Formula  Space group  Method  Estimated band gap [eV]
Ba1 Hf1 Se3  No. 61  ML-r2SCAN  0.81
C$_{10}$H$_{20}$F$_3$SbO$_2$  No. 2  ML-r2SCAN+rVV10  4.79
Ca2 Cl3 Ru1  No. 194  ML-r2SCAN  0.00
As4 Be1 Hg1 Sn2  No. 82  ML-r2SCAN+rVV10  0.15
N6 P3 Ti1  No. 1  ML-r2SCAN+rVV10  0.54
SrAl2As2O7  R32  ML-r2SCAN+U  4.71
C4 W2 Zr3  No. 65  ML-r2SCAN+rVV10  0.00
Cu3 Ni1 Y4  No. 6  ML-r2SCAN  0.00
C$_{12}$H$_{36}$AgBiI$_{12}$N$_4$  No. 2  ML-r2SCAN+rVV10  2.32
Ge1 Mn1 Ni1  No. 194  ML-r2SCAN  0.00
Cu1 Mn1 Pd1 Se4  No. 74  ML-r2SCAN  0.00
Ge3 Ru1 V12  No. 185  ML-r2SCAN  0.00
RaH$_2$P$_2$O$_6$·2H$_2$O  No. 20  ML-r2SCAN  6.29
Ag3 Br1 Cl6 Ga1 Ru1  No. 14  ML-r2SCAN+rVV10  0.54
Ag3 Sc2  No. 166  ML-r2SCAN  0.00
Bi5 Rh3  No. 25  ML-r2SCAN  0.00